Estimates, from a fitted model

# ML-estimated formation enthalpy [eV/atom]; ML-estimated compression modulus [GPa]; ML-estimated Debye temperature Θ_D [kelvins]; ML-estimated volume per atom [Å³/atom]; ML-estimated shear modulus [GPa]
LaNbAs3: -1.01 101 291 21.4 49.8
CsPb3 (space group #140): -0.24 15.9 92.9 39.5 7.0
YHgSI2Cl: -1.33 22.0 136 32.2 10.2
CsRb6CdICl10: -1.96 14.7 146 34.6 6.6
Rb3TbF6: -3.51 31.6 228 21.0 14.3
TaBi3O7: -1.85 82 290 14.67 49.7
Co2SO5: -1.48 78 430 11.77 36.3
Mo3.43Pt0.57: -0.06 284 392 15.48 110